| compound | space group | method | formation energy [eV per atom] |
|---|---|---|---|
| tetragonal V₄MnZnK₄O₁₄ | I4mm | ML-r²SCAN+U | -2.3 |
| BiMnSbSe2S2 | P21/m | ML-r2SCAN | -0.6 |
| hexagonal Al₃RhBa₂ | P6₃/mmc | ML-r2SCAN | -0.4 |
| MgWN2 | P63mc | ML-HSE06+D3 | -1.0 |